Approximate values from a learned model for real and hypothetical materials

crystal & symmetry & method & shear modulus [GPa] \\
\hline
Fe6Sn5 & C2/m & ML-DFT-r2SCAN & 48.0 \\